Estimates, from a fitted model

For each compound: ML-estimated ion-clamped dielectric constant; ML-estimated thermal conductivity κ [W/(m K)]; ML-estimated static dielectric constant; ML-estimated volume per atom [Å³]; ML-estimated bulk modulus [GPa]
I2O7: 3.90, 5.6, 7.6, 14.39, 28
Na0.03Ag0.97Cl: 3.92, 0.70, 10.6, 21.6, 42
Pnma CoEuS3: 12.2, 2.46, 17.4, 18.61, 73
K0.5Na0.5F: 1.82, 5.4, 5.6, 15.63, 39
CoH4I2O8: 3.50, 1.08, 7.4, 11.75, 31
R-3m Ba2Bi12Mg2Te22: 23.6, 0.74, 93, 33.6, 37
Ba2.6Sr0.4V2O8: 3.62, 1.78, 14.4, 15.80, 70
Li2AlNdGeO6: 3.31, 2.56, 11.8, 10.93, 120
HO7RbSi3: 2.31, 1.81, 5.6, 13.37, 45
S3Ti2: 12.1, 2.61, 20.4, 17.55, 90
F6Re: 2.42, 1.73, 5.2, 14.58, 12
CsCoBr3: 3.29, 0.76, 6.5, 31.1, 16
NaTe0.1I0.9: 3.20, 0.90, 7.4, 34.4, 16
Cs2Se: 3.83, 0.78, 7.3, 44.1, 14
Al0.64In0.13Ga0.2162Fe0.0138N: 4.59, 12.7, 10.2, 11.23, 190
Si0.25Ti0.75O2: 4.82, 4.08, 24.9, 11.09, 180
I-42d BeSiAs2: 9.4, 59, 10.6, 18.72, 90
CrS4Zn: 7.8, 2.71, 10.9, 19.43, 52
BrLiO3: 3.01, 1.43, 6.6, 13.27, 30
Bi6Cs2Pt3Se13: 12.1, 0.62, 34.4, 28.8, 28
Pb1.83Mg0.23Nb1.77O6.39: 5.7, 1.13, 82, 13.99, 90
Pb1.83Mg0.64Nb1.36O6.39: 5.6, 1.17, 84, 13.39, 100
Al0.12Pt0.0038Ga0.3762In0.5P: 9.0, 8.0, 11.8, 22.8, 78
EuF9K2Ni2: 2.09, 2.14, 6.6, 14.08, 57